Machine-learning estimates, not calculations

{"formula": "beta-Ga2O3", "sg": "No. 12", "case": "missing O atom paired with a Na interstitial (V_{O}–Na_{i})", "xc": "estimated HSE06", "remark": "shallow levels aren't counted", "transition level (3+/+) above Ev [eV]": 2.4}
{"formula": "ferroelectric orthorhombic HfO2", "case": "Cd replacing Hf paired with Lu replacing Hf (Cd_{Hf}–Lu_{Hf})", "xc": "surrogate HSE06", "remark": "shallow levels aren't counted", "transition level (-/3-) above Ev [eV]": 1.46}
{"formula": "monoclinic ZrO2", "sg": "P21/c", "case": "Si on Zr's site next to Te on O's site", "xc": "ML-HSE06", "remark": "shallow levels aren't counted", "transition level (2+/0) below Ec [eV]": 3.18}
{"formula": "theta-Al2O3", "case": "Cu replacing Al paired with Ga replacing Al (Cu_{Al}–Ga_{Al})", "xc": "ML-HSE06", "remark": "shallow levels aren't counted", "double acceptor level (-/2-) above Ev [eV]": 3.76}
{"formula": "4H-SiC", "case": "Ga replacing Si paired with Pt replacing Si (Ga_{Si}–Pt_{Si})", "xc": "estimated HSE06", "remark": "shallow levels aren't counted", "acceptor level (0/-) above Ev [eV]": 0.8}
{"formula": "cubic Sc2O3", "sg": "No. 206", "case": "As replacing O paired with Fe replacing Sc (As_{O}–Fe_{Sc})", "xc": "ML-predicted HSE06", "remark": "shallow levels aren't counted", "transition level (4+/3+) below Ec [eV]": 4.25}
{"formula": "ZnTe", "sg": "F-43m", "case": "Ti migration by the vacancy mechanism, zinc-blende, on Zn's site, paired with a vacancy of Zn, charge 0", "xc": "ML-estimated r2SCAN", "migration barrier [eV]": 1.4}
{"formula": "bixbyite Y2O3", "sg": "No. 206", "case": "diffusion of interstitial F, q=+1", "xc": "ML-HSE06", "migration barrier [eV]": 2.39}